Estimates, from a fitted model

Columns: ML-estimated elastic stiffness constant C12 [GPa]; ML-estimated thermal conductivity [W/(cm K)]; ML-estimated bulk modulus B [GPa]; ML-estimated melting point [K]; ML-estimated volume per atom [Å³]
F3Ge7 = 23.8, 0.134, 40.1, 650, 18.79
Zn0.666Ni0.074Fe0.18Mg0.08Al1.99O4 = 169, 0.071, 212, 2000, 9.55
PtAs3 = 68, 0.097, 147, 1300, 19.39
CaRu(BO3)2 = 99, 0.081, 126, 1600, 10.44
SrH2O2 = 29.1, 0.081, 31.8, 1000, 11.96
AgIn4.9Al0.1Se8 = 29.5, 0.0134, 33.6, 1200, 27.9
AgLaSr3 = 13.0, 0.0073, 19.4, 850, 42.7
Nb0.24B0.76 = 108, 0.66, 252, 2800, 8.75
PdCoCr = 131, 0.251, 171, 1500, 12.99
Mo5GeC2 = 187, 0.159, 277, 2300, 12.77
Mn1.73Co0.7Fe0.47Ca0.12Al1.98Si3O12 = 113, 0.0415, 178, 1700, 9.81
In5SrSi = 35.2, 0.202, 45.4, 790, 26.0
NdSe0.7S0.3F (P4/nmm, no. 129) = 69, 0.0240, 93, 1800, 19.15
WS1.9Se0.1 = 61, 0.70, 58, 1600, 17.92
Cu0.92Au0.08 = 122, 2.40, 148, 1300, 12.20
Pt3V2 = 137, 0.219, 244, 2000, 14.36
Fe0.66Pd0.34 (Fm-3m, no. 225) = 125, 0.59, 147, 1500, 13.46
NaH0.59F0.41 = 20.5, 0.0451, 30.2, 910, 13.64
Cu0.5Be0.5O = 129, 0.130, 155, 1800, 8.94
F2 (P63/mmc, no. 194) = 3.57, 0.0247, 3.87, 76, 15.11
Nb0.73Mo0.27 = 144, 0.64, 194, 2400, 17.28
Ti0.76V0.24 = 95, 0.138, 106, 1600, 16.61
Fe0.03Ni0.97 = 151, 1.29, 191, 1700, 10.97
Au4CuIn = 119, 0.56, 130, 990, 16.85